Estimated by a model fitted to DFT

According to estimated r2SCAN meta-GGA, Co hopping between interstitial positions in bixbyite Y$_2$O$_3$ (+3 charge state) has a migration barrier of 1.56 eV.
According to ML-HSE06 hybrid DFT, Sr on Ga's site next to Zn on Ga's site in wurtzite GaN (P63mc) has a complex binding energy (energy cost of separating the pair) for ($\mathrm{Sr_{Ga}}$–$\mathrm{Zn_{Ga}}$)$^{1-}$ from $\mathrm{Sr_{Ga}}^{0}$ + $\mathrm{Zn_{Ga}}^{1-}$ of 0.42 eV.
At the estimated HSE06 hybrid DFT level, Ti-site Sn complexed with O-site Te ($\mathrm{Sn_{Ti}}$–$\mathrm{Te_{O}}$) in rutile TiO$_2$ (#136) shows a complex binding energy (energy cost of separating the pair) for E$_F$ = E$_v$ + E$_g$/2 of -0.06 eV.
At the ML-predicted HSE06 hybrid DFT level, O-site Ga complexed with an O self-interstitial ($\mathrm{Ga_{O}}$–$\mathrm{O_{i}}$) in A-La$_2$O$_3$ shows a complex binding energy (energy cost of separating the pair) for ($\mathrm{Ga_{O}}$–$\mathrm{O_{i}}$)$^{3+}$ from $\mathrm{Ga_{O}}^{3+}$ + $\mathrm{O_{i}}^{0}$ of 2.99 eV.
At the ML-HSE06 hybrid DFT level, substitutional Zn complexed with a vanadium interstitial defect in diamond cubic Si (#227) shows a complex binding energy (energy cost of separating the pair) for ($\mathrm{Zn_{Si}}$–$\mathrm{vanadium_{i}}$)$^{0}$ from $\mathrm{Zn_{Si}}^{1-}$ + $\mathrm{vanadium_{i}}^{1+}$ of 1.96 eV.
At the ML-predicted HSE06 hybrid DFT level, As on Hf's site next to C on O's site in monoclinic HfO2 (P21/c) (remark: shallow levels aren't counted) shows a (3+/1+) CTL below the CBM of 2.8 eV.
According to surrogate HSE06 hybrid DFT, Se-site S complexed with a Co interstitial defect ($\mathrm{S_{Se}}$–$\mathrm{Co_{i}}$) in sphalerite ZnSe has a complex binding energy (energy cost of separating the pair) for ($\mathrm{S_{Se}}$–$\mathrm{Co_{i}}$)$^{0}$ from $\mathrm{S_{Se}}^{0}$ + $\mathrm{Co_{i}}^{0}$ of 0.13 eV.
At the ML-estimated HSE06 hybrid DFT level, N-site P complexed with a Na interstitial defect ($\mathrm{P_{N}}$–$\mathrm{Na_{i}}$) in wurtzite AlN shows a complex binding energy (energy cost of separating the pair) for ($\mathrm{P_{N}}$–$\mathrm{Na_{i}}$)$^{3+}$ from $\mathrm{P_{N}}^{2+}$ + $\mathrm{Na_{i}}^{1+}$ of -0.66 eV.